Machine-learning estimates for known or invented materials

Q: What does ML-DFT-r2SCAN give for CaMg15Sc31Zn5Ni12 (Cmmm)?
A: The elastic shear modulus is 32.6 GPa.